- Ba₃InSe₄Br [No. 140], Sn atom occupying an In lattice site: ML-HSE06 (remark: further charges may be stable) donor level (0/+) above Ev 2.28 eV
- Sc₇Sn₉Bi₂As₃ [No. 225]: ML-r²SCAN+rVV10 shear modulus μ 34.2 GPa
- Mg₆CuSi [No. 123]: ML-r2SCAN ωp 6.16 eV
- GeSiN2 [Pmc21]: ML-r2SCAN ε_elec from r2SCAN 5.86